# Output of a DFT surrogate for materials that may not exist (not calculations)

When monolayer WSe2 on CoSi2(111) is calculated with ML-r²SCAN+rVV10 with HSE06 band edges (remark: this method failed a lab check), the n-SBH is 1.49 eV.